Machine-learning estimates, not calculations

ML-predicted r2SCAN run on GeO2 (P3121), carbon migration by the interstitial mechanism, α-quartz, charge -2 finished: migration barrier = 2 eV
surrogate r2SCAN run on TiC (Fm-3m), vacancy-mediated Ru_C (V_C partner), rock-salt finished: migration barrier = 4.91 eV
estimated r2SCAN run on HfSiO4, interstitial Ru atoms, q = 0, zircon-type finished: migration barrier = 0.97 eV
estimated r2SCAN run on AlN (P63mc), interstitial selenium diffusion, wurtzite, charge +2 finished: energy barrier for diffusion (excluding formation) = 1.6 eV
ML-predicted r2SCAN run on Ag (Fm-3m), Ga_Ag with a neighbouring V_Ag, fcc finished: migration barrier = 0.55 eV
surrogate HSE06 run on TiO2 (P42/mnm), vacancy-assisted Ni on Ti sites (with V_Ti) with charge +2, rutile finished: hopping barrier for long-range diffusion = 1.92 eV
surrogate HSE06 run on BeO (P63mc), interstitial chromium diffusion, wurtzite, charge 0 finished: migration energy = 1.22 eV
ML-estimated r2SCAN run on bcc Ta, N_Ta–V_Ta complex finished: hopping barrier for long-range diffusion = 1.29 eV
surrogate r2SCAN run on LiTaO3 (R3c), Pd interstitial in the 0 charge state, rhombohedral finished: migration barrier = 0.78 eV
surrogate HSE06 run on zinc-blende ZnTe, S interstitial carrying total charge -2 finished: migration barrier = 1.26 eV
ML-r2SCAN run on orthorhombic Si2N2O, interstitial B atom, q = +1 finished: long-range migration barrier = 1.49 eV
surrogate HSE06 run on CdTe (F-43m), Au migration by the interstitial mechanism, zinc-blende, charge -1 finished: long-range migration barrier = 0.74 eV
ML-r2SCAN run on MgO (Fm-3m), S_int carrying total charge -2, rock-salt finished: migration barrier = 1.7 eV
ML-r2SCAN run on CaF2, -1 state of the Sc_Ca-V_Ca pair, fluorite-type finished: long-range migration barrier = 2.55 eV
estimated r2SCAN run on β-Ga2O3, Sr on the Ga site paired with a Ga vacancy [-4] finished: migration barrier = 2.27 eV
ML-r2SCAN run on ZnSe, 0 state of S_Se–V_Se pair, zinc-blende finished: migration enthalpy = 2.22 eV
ML-HSE06 run on litharge-type SnO, +3 state of In interstitial finished: diffusion barrier = 0.8 eV
ML-estimated r2SCAN run on polar orthorhombic HfO2, +1 state of Mn(i) finished: kinetic barrier to long-range diffusion = 2.27 eV
ML-estimated r2SCAN run on SrTiO3 (I4/mcm), As migration by the interstitial mechanism, tetragonal, charge +5 finished: migration barrier = 1.8 eV
ML-estimated r2SCAN run on ZrO2, +1 state of Na on interstitial sites, tetragonal finished: migration barrier = 1.95 eV
ML-r2SCAN run on In2O3 (Ia-3), C migration by the vacancy mechanism, bixbyite, on O's site, paired with a vacancy of O, charge 0 finished: kinetic barrier to long-range diffusion = 2.11 eV
ML-estimated r2SCAN run on In0.5Ga0.5As, with In and Ga in alternate (001) planes (the real alloy is mostly random), mobile interstitial H [-1] finished: long-range migration barrier = 0.72 eV
ML-r2SCAN run on SiC, Zn on interstitial sites with charge 0, 3C finished: migration energy = 1.53 eV
surrogate r2SCAN run on WS2, Ca atom at an interstitial site, q = +2, bulk 2H finished: migration barrier = 1.47 eV